Task: estimate the ML-r2SCAN+rVV10 with HSE06 band edges result for Zr(0001) on baddeleyite-structured ZrO<sub>2</sub>(111).
Answer: electron barrier 0.90 eV

Task: estimate the ML-r2SCAN+rVV10 with HSE06 band edges result for RuAl(110) on Ta2O5(110) (B-type pentoxide structure).
Answer: electron barrier 1.63 eV

Q: What does ML-r2SCAN+rVV10 with HSE06 band edges give for CuPd(110) on BiOCl(001)?
A: The electron barrier is 0.02 eV.

Task: estimate the ML-r2SCAN+rVV10 with HSE06 band edges result for Zr(0001) on HfSiO<sub>4</sub>(101).
Answer: electron barrier 2.60 eV